yeah Li3Tl2As7O16 has an ML-estimated highest phonon frequency of 880 cm^-1